ML-r2SCAN meta-GGA predicts that Zr3Mo2 in #123 has a wavelength (dip in reflectance) of 477 nm.

ML-r2SCAN meta-GGA predicts that HfIr4Si6 in #121 has a wavelength (dip in reflectance) of 655 nm.

ML-r2SCAN meta-GGA gives Sc2PtAl in #123 a wavelength (dip in reflectance) of 408 nm.

ML-r2SCAN meta-GGA predicts that Sr2TbReO6 in Fm-3m has a wavelength (dip in reflectance) of 614 nm.

ML-r2SCAN meta-GGA gives CaPtCuGe2 in #119 a wavelength (dip in reflectance) of 515 nm.

ML-r2SCAN meta-GGA gives CaFeAlAs2 in #119 a wavelength (dip in reflectance) of 528 nm.

ML-r2SCAN meta-GGA gives Sc4TeSe2S in #10 a wavelength (dip in reflectance) of 423 nm.

ML-r2SCAN meta-GGA gives Hf8Nb2InGe3O2 in Pmm2 a wavelength (dip in reflectance) of 501 nm.

ML-r2SCAN meta-GGA predicts that KNbTe2 in R-3m has a wavelength (dip in reflectance) of 596 nm.

ML-r2SCAN meta-GGA gives Hf9Co2Si3Ge5 in Cmmm a wavelength (dip in reflectance) of 496 nm.

ML-r2SCAN meta-GGA gives Th4Al15Pd3Ru15 in P4/mmm a wavelength (dip in reflectance) of 600 nm.

ML-r2SCAN meta-GGA gives La5Cu7IrPd6F2 in P-1 a wavelength (dip in reflectance) of 536 nm.